{"compound": "AlN/InxGa1−xN (x = 0.125) heterojunction on GaN(0001)", "method": "ML-HSE06 with spin–orbit coupling", "remark": "this method failed a lab check", "VBO (AlN relative to In0.125Ga0.875N) [eV]": -0.69}
{"compound": "CaAs2O6", "space_group": "Cc", "system": "N-on-O substitution", "method": "ML-r²SCAN with HSE06 band edges", "remark": "further charges may be stable", "(0/-) charge transition level above the VBM [eV]": 2.53}
{"compound": "TaZn on amorphous HfO2", "method": "ML-r²SCAN", "remark": "a learned potential made the glass", "unrelaxed work of adhesion [J/m2]": 1.49}
{"compound": "a-As32In21Se47", "method": "ML-r²SCAN+rVV10", "remark": "a learned potential made the glass", "mass density ρ_m [g/cm3]": 5.10}
{"compound": "bilayer of AuSI", "method": "ML-r²SCAN+rVV10", "remark": "this method failed a lab check", "W_sep [J/m2]": 0.264}
{"compound": "Cs3AlO3", "space_group": "P21/c", "system": "(10-1) surface, from the bulk band edges", "method": "ML-r²SCAN", "ionization potential [eV]": 2.51}
{"compound": "a-GeZnOxNy (Ge:Zn = 62:38, O:N = 59:41)", "method": "ML-r²SCAN+rVV10", "remark": "a learned potential made the glass", "E_form [eV/atom]": -1.09}
{"compound": "Ir(001) on MoB(110) (α-MoB structure)", "method": "ML-r²SCAN+rVV10", "remark": "this method failed a lab check", "ideal work of separation [J/m2]": 5.06}